Values estimated by a neural network for materials that may not exist (not calculations):

According to ML-r2SCAN with HSE06's shift, amorphous Ti-Al-Si-La-O (cation ratio Ti:Al:Si:La = 59:30:7:4) (remark: a learned potential made the glass; this method failed a lab check) has a predicted optical band gap (Tauc) of 4.19 eV.

According to ML-r2SCAN, Ta₁₄VW (Cmmm, orthorhombic) has a bulk elastic modulus of 202 GPa.

According to an ML model of a dielectric-dependent hybrid+SOC, the β-Ga₂O₃/β-AlGaO₃ interface, strained to β-Al₁.₂₅In₀.₂₅Ga₀.₅O₃ (010) (remark: this method failed a lab check) has a valence band offset Ev(β-Ga₂O₃) − Ev(β-AlGaO₃) of 0.01 eV.

According to ML-r2SCAN, a (100)-oriented WIr₃Ga₂ surface (P4/mmm, tetragonal) has a vacuum work function of 4.54 eV.

According to ML-r2SCAN and r2SCAN+rVV10, Sr6TeSe5 (C2/m) has an εs of 10.4.

According to ML-r2SCAN, ordered Ga₀.₈₇₅Al₀.₁₂₅As (F4̄3m, cubic) has a high-frequency dielectric constant ε∞ (r2SCAN) of 11.1.

At the ML-r2SCAN level, Cs₂VIn₇SbPd₂N₂ (P4mm, tetragonal) shows a predicted energy gap of 0.00 eV.

According to ML-r2SCAN, a crystalline W₃TiN₄ gate electrode on amorphous HfSiO₄, with 7 interfacial O atoms per nm² (remark: a learned potential made the glass) has a work of separation W_sep without relaxation of 2.62 J/m^2.

At the ML-r2SCAN+U level, Sr₃Mg₃Ni₂O₈ (P1, triclinic) (at 300 K) shows an isotopically pure κph of 3.3 W/mK.

At the ML-r2SCAN+rVV10 with HSE06 band edges level, a film of Zn(0001) on BaO(001) shows a Schottky barrier to the conduction band of 1.25 eV.

At the ML-r2SCAN level, a Pt₃Sn/Ge(110) Schottky contact shows an interfacial energy per unit area (γ_int) of -0.26 J/m^2.

According to ML-r2SCAN+U, Cu₄Ni₅W₃O₁₈ (C2/c, monoclinic) has a modulus of rigidity of 60 GPa.

At the ML-r2SCAN level, a neutral Al vacancy in Ta4AlN3 (P63/mmc) (Al-rich) shows an E_f of 1.84 eV.

According to ML-r2SCAN, LaTiSnPd5Au4 (Fmmm) has a predicted energy gap of 0.00 eV.

According to ML-LDA, MgRu2Sb (Fm-3m) has a modulus of rigidity of 108 GPa.

According to ML-r2SCAN+rVV10, amorphous tungsten-zinc-selenium-sulfur (53 at.% W, 4 at.% Zn, 29 at.% Se and 14 at.% S) (remark: a learned potential made the glass) has an E-modulus of 85 GPa.